formula & space group & theory & remark & result \\
\hline
Cmcm YSi(010) on Cmc21 Si2N2O(110) & - & ML-r2SCAN+rVV10 & - & minimum interfacial distance 2.21 angstrom \\
Nd$_3$GeO$_2$ & Fddd, orthorhombic & ML-r2SCAN & - & imaginary part of the interband dielectric function at 1.5 eV 8.4 \\
melt-quenched amorphous Si$_{0.44}$La$_{0.44}$Y$_{0.12}$O$_{0.896}$N$_{0.549}$ & - & ML-r2SCAN with HSE06's shift & a learned potential made the glass; this method failed a lab check & optical constant n at 633 nm 2.064 \\
C14H12N2O2 & P21/c & ML-r2SCAN & - & longitudinal sound velocity 4.03 km s⁻¹ \\
K$_2$AuBr$_5$ & I4mm, tetragonal & ML-r2SCAN+rVV10 shifted to the HSE06 gap & - & Δn(589 nm) 0.88 \\
V$_4$AuAl$_3$ & Pm, monoclinic & ML-r2SCAN & - & DOS at the Fermi level 0.470 per eV per atom \\
BaIn$_2$Sn$_3$Hg$_6$Pt$_2$ & Cm, monoclinic & ML-r2SCAN & - & ρλ 22.0 ×10⁻¹⁶ Ω m² \\
NaLiCuP & Pmn2$_1$, orthorhombic & ML-r2SCAN & - & hole-polaron mass m$_{pol}$ 0.63 mₑ \\
V$_2$CuBi$_3$As$_3$ & R3m, rhombohedral & ML-r2SCAN+rVV10 & - & imaginary part of the interband dielectric function at 1.5 eV 26.2 \\
BaGaBO4 & Cm & ML-r2SCAN & - & maximum polar-mode LO frequency ω$_{LO}$ 1131 1/cm \\
CuAu$_2$In$_8$ & Cmmm, orthorhombic & ML-r2SCAN & - & imaginary part of the interband dielectric function at 1.25 eV 46.6 \\
C$_4$H$_{10}$MgCl$_4$Br$_6$N$_2$ & C2/c, monoclinic & ML-r2SCAN+rVV10 & - & vibrational Helmholtz free energy at 100 K 156.4 meV atom⁻¹ \\